| formula | symmetry | system | method | remark | result |
|---|---|---|---|---|---|
| ZrVSi/AlSb(110) Schottky junction | - | - | ML-r2SCAN with HSE06 band edges | this method failed a lab check | n-type SBH 0.86 eV |
| K6B4Pd3Se6O24 | Pc | - | ML-r2SCAN | - | effective mass of holes 17.2 m_e |
| C6H3B3F9K3 | P-1 | - | ML-r2SCAN+rVV10 | - | formation energy per atom -1.81 eV atom⁻¹ |
| PdTa3 | Pm-3n | (211) facet | ML-r2SCAN | - | surface energy 2.62 J m⁻² |